Surrogate-model predictions

crystal & functional & remark & separation work [J m⁻²] \\
\hline
cubic LaH2(111)/monoclinic Nb2Se(001) & ML-estimated r2SCAN+rVV10 & - & 1.33 \\
orthorhombic Nb2C(011)/cubic CoGa(110) & ML-estimated r2SCAN+rVV10 & - & 2.66 \\
hexagonal BN(0001)/cubic CdTe(100) & ML-estimated r2SCAN+rVV10 & - & 0.26 \\
hexagonal WB2(0001)/orthorhombic WTe2(001) & ML-estimated r2SCAN+rVV10 & - & 1.7 \\
hexagonal ScB2(0001)/tetragonal CoPt(100) & ML-estimated r2SCAN+rVV10 & - & 5.23 \\
tetragonal TaO2(110)/cubic Ba3SnO(100) & ML-estimated r2SCAN+rVV10 & - & 1.7 \\
orthorhombic NiGe(011)/MAX-phase Ti2GaN(0001) & ML-estimated r2SCAN+rVV10 & - & 3.87 \\
orthorhombic AlInN2(010) [wurtzite (10-10)]/tetragonal SrTiN2(001) & ML-estimated r2SCAN+rVV10 & - & 1.03 \\
CsCl-type VTc(100)/cubic CsF(100) & ML-estimated r2SCAN+rVV10 & this method failed a lab check: work of separation & 0.74 \\
tetragonal NbAs(001)/rhombohedral Ga2O3(10-11) & ML-estimated r2SCAN+rVV10 & this method failed a lab check: work of separation & 3.39 \\
Pm-3m RuAl(110) on P63/m Ti3Se4(10-10) & ML-estimated r2SCAN+rVV10 & - & 1.89 \\
cubic RuAl(100)/tetragonal VNi3(001) & ML-estimated r2SCAN+rVV10 & - & 5.81 \\
Fm-3m Tl2PtCl6(110) on Pn-3m Ag2O(110) & ML-estimated r2SCAN+rVV10 & - & 0.71 \\
trigonal MgCl2(0001)/trigonal MgO2H2(0001) & ML-estimated r2SCAN+rVV10 & - & 0.21 \\
tetragonal AlInP2(001) [zincblende (100)]/cubic MgS(100) & ML-estimated r2SCAN+rVV10 & - & 0.45 \\
tetragonal SrGa4(112)/hexagonal BaAg5(10-10) & ML-estimated r2SCAN+rVV10 & - & 1.39 \\